Machine-learning estimates, not calculations

We ran estimated HSE06 on a nearest-neighbor pair of Na on the Hf site and a F atom occupying an O site in monoclinic HfO2 [P21/c] and found that its binding energy (positive if they attract) (F_O(+1) + Na_Hf(-1) → F_O–Na_Hf(0)) is 0.98 eV.